# Output of a DFT surrogate for materials that may not exist

crystal  symmetry  theory  remark  predicted energy band gap [eV]
Na₂Hf₂CN₂  P6₃/mmc  ML-r²SCAN  -  0.34
TmZn₆Bi  Fm-3m  ML-r²SCAN  4f levels left out  0.00